Estimates, from a fitted model

# ML-estimated c lattice parameter of tetragonal Zr9W11 (#87): 5.9 ångströms